Estimated by a model fitted to DFT

When the As_N-H_i associate in wurtzite aluminium nitride (P6_3mc) is calculated with estimated HSE06 (remark: shallow levels aren't counted), the ε(1+/1−) − Ev is 3.37 eV.
We ran ML-predicted HSE06 on the Fe_Hf-V_O associate in hafnium(IV) oxide (Pca2_1) (remark: shallow levels aren't counted) and found that its ε(1−/2−) − Ev is 4.47 eV.
We ran ML-HSE06 on the F_C-Cu_i associate in 4H-carborundum (remark: shallow levels aren't counted) and found that its ε(0/1−) − Ev is 2.94 eV.
When the Li_Al-Sn_Al associate in corundum (aluminum(III) oxide) is calculated with surrogate HSE06 (remark: shallow levels aren't counted), the ε(1+/0) − Ev is 0.83 eV.